Surrogate-model predictions

Crystal; Symmetry; System; Functional; Remark; Result
2H-MoS2; -; beryllium–vacancy defect pair (Be_i–V_S); surrogate hybrid DFT (HSE06); shallow levels aren't counted; donor ionization energy (0/1+) 1.04 eV
diamond cubic Si; Fd-3m; Pd on Si's site next to a vacancy of Si; surrogate hybrid DFT (HSE06); -; association energy (E_F = E_v + E_g/2, isolated defects minus complex) 2.93 eV
alpha-Al2O3; -; nitrogen–tin defect pair (N_i–Sn_Al); estimated hybrid DFT (HSE06); shallow levels aren't counted; (2-/0) CTL below the CBM 1.88 eV
SiC; P63mc, No. 186; zirconium interstitial migration, 4H, q=+1; ML-estimated hybrid DFT (HSE06); -; migration barrier 2.37 eV
monoclinic HfO2; P21/c, No. 14; tungsten–carbon defect pair (WHf–CHf); ML-estimated hybrid DFT (HSE06); -; association energy (C_Hf′′′′ + W_Hf′ -> (C_Hf–W_Hf)′′′′′, isolated defects minus complex) 0.18 eV
2H-AlN; -; vanadium at an interstitial site adjacent to a substitutional lithium impurity at the aluminum site; ML-hybrid DFT (HSE06); shallow levels aren't counted; (1+/2+) CTL above the VBM 1.26 eV
monoclinic ZrO2; P21/c; As on O's site next to Cl on O's site; estimated hybrid DFT (HSE06); -; association energy (As_O^••• + Cl_O^• -> (As_O–Cl_O)^••••, isolated defects minus complex) 0.3 eV
wurtzite GaN; -; gallium–lanthanum defect pair (Ga_i–La_Ga); ML-estimated hybrid DFT (HSE06); -; association energy (La_Ga^× + Ga_i^• -> (La_Ga–Ga_i)^•, isolated defects minus complex) 0.46 eV
CaF2; Fm-3m; S migration by the interstitial mechanism, fluorite-type, charge +2; ML-predicted DFT (r2SCAN); -; migration barrier 1.3 eV
Cu2O; Pn-3m; vanadium migration by the interstitial mechanism, cuprite, charge +1; surrogate DFT (r2SCAN); -; migration barrier 0.74 eV
HfZrO4; Pc, No. 7; phosphorus–carbon defect pair (PZr–CO), ordered alloy phase; ML-predicted hybrid DFT (HSE06); shallow levels aren't counted; (3-/1-) CTL above the VBM 4.96 eV
bixbyite In2O3; Ia-3, No. 206; calcium–calcium defect pair (CaIn–CaIn); estimated hybrid DFT (HSE06); shallow levels aren't counted; (2-/1-) CTL below the CBM 1.19 eV
alpha-quartz SiO2; P3221; As on O's site next to Sr on Si's site; estimated hybrid DFT (HSE06); -; association energy (As_O^× + Sr_Si′′ -> (As_O–Sr_Si)′′, isolated defects minus complex) 1.27 eV
beta-Si3N4; P63/m, No. 176; vanadium at an interstitial site adjacent to a substitutional boron impurity at the silicon site; ML-hybrid DFT (HSE06); shallow levels aren't counted; (1+/2+) CTL above the VBM 0.11 eV
Sc2O3; Ia-3, No. 206; vacancy-mediated iron diffusion on the scandium sublattice, bixbyite, q=-4; ML-estimated DFT (r2SCAN); -; migration barrier 2.28 eV
c-BN; -; gallium–gallium defect pair (GaN–GaB); ML-predicted hybrid DFT (HSE06); -; association energy (neutral defects, isolated defects minus complex) 0.3 eV
wurtzite ZnO; P63mc; Ge on Zn's site next to La on Zn's site; ML-hybrid DFT (HSE06); -; association energy (Ge_Zn^× + La_Zn^• -> (Ge_Zn–La_Zn)^•, isolated defects minus complex) 0.2 eV
InGaZnO4; P2/m, No. 10; magnesium–boron defect pair (MgZn–BIn), ordered alloy phase; ML-estimated hybrid DFT (HSE06); -; association energy (p-type limit, E_F = E_v, isolated defects minus complex) 0.11 eV
monoclinic Ga2O3; -; molybdenum–beryllium defect pair (MoGa–BeGa); estimated hybrid DFT (HSE06); -; association energy (Be_Ga′ + Mo_Ga^•• -> (Be_Ga–Mo_Ga)^•, isolated defects minus complex) 0.97 eV
rhombohedral perovskite LaAlO3; -; vanadium at an interstitial site adjacent to a substitutional sodium impurity at the aluminum site; estimated hybrid DFT (HSE06); shallow levels aren't counted; acceptor ionization energy (1-/0) 3.81 eV
rutile SnO2; P42/mnm; N on O's site next to interstitial Co; estimated hybrid DFT (HSE06); -; association energy (N_O^× + Co_i^••• -> (N_O–Co_i)^•••, isolated defects minus complex) 0.62 eV
Si2N2O; Cmc21, No. 36; vacancy–tin defect pair (VSi–SnSi); ML-hybrid DFT (HSE06); shallow levels aren't counted; (4-/3-) CTL above the VBM 4.38 eV
2H-WSe2; P63/mmc, No. 194; manganese–tantalum defect pair (Mn_i–Ta_W); estimated hybrid DFT (HSE06); shallow levels aren't counted; (1+/2+) CTL above the VBM 0.64 eV